Estimated by a model fitted to DFT

When Pd (110)/Ta3B2 (100) is calculated with ML-r2SCAN+rVV10, the work of separation W_sep is 5.74 J m⁻².

We ran ML-r2SCAN+rVV10 on MgB2 (10-11)/CoPt (100) and found that its work of separation W_sep is 3.65 J m⁻².

We ran ML-r2SCAN+rVV10 on CdGeAs2 (110)/SrS (100) and found that its work of separation W_sep is 0.46 J m⁻².

When Pt3Sn(111) on Nb2C(01−11) (anti-CdI2 structure) is calculated with ML-r2SCAN+rVV10 (remark: this method has passed no lab check, and failed one on pairs that react), the work of separation W_sep is 3.46 J m⁻².